* Y3Ge4 (space group Cmcm): ML-DFT (PBEsol) magnetic moment 0.00 μB/atom